Estimated by a model fitted to DFT

| Formula | Functional | Remark | Work of separation [J/m²] |
|---|---|---|---|
| Fm-3m SnF3(111) on P63mc GaN(10-10) | surrogate r²SCAN+rVV10 | - | 1.1 |
| Pm-3m ThTe(100) on I4/mmm Bi2O2Te(101) | surrogate r²SCAN+rVV10 | this method failed a lab check: work of separation | 3.6 |
| NbB₂(112̄0) on BaGeF₆(112̄0) | surrogate r²SCAN+rVV10 | this method failed a lab check: work of separation | 0.5 |
| P6222 NbSi2(10-10) on Cmcm NiB(111) | surrogate r²SCAN+rVV10 | - | 3.3 |
| Ni₃Sn₄(100) on NbAs(103) | surrogate r²SCAN+rVV10 | - | 2.2 |
| Mg(0001) on IrSb₃(110) | surrogate r²SCAN+rVV10 | this method failed a lab check: work of separation | 1.7 |
| V₂C(110) on Cu₃Au(100) | surrogate r²SCAN+rVV10 | - | 3.9 |
| Ti₂Se(100) on bcc W(100) | surrogate r²SCAN+rVV10 | - | 4.4 |
| AgMg(110) on top of O-terminated delafossite-type PtCoO₂(0001) | surrogate r²SCAN+rVV10 | this method has passed no lab check, and failed one on pairs that react | 3.9 |
| Pnnm OsP2(010) on I-42d SiO2(101) | surrogate r²SCAN+rVV10 | - | 1.9 |
| Mn₂Au(001) on orthorhombic BaTiO₃(100) | surrogate r²SCAN+rVV10 | this method failed a lab check: work of separation | 1.9 |
| Pbcn W2C(010) on Pbcn V2C(110) | surrogate r²SCAN+rVV10 | - | 5.9 |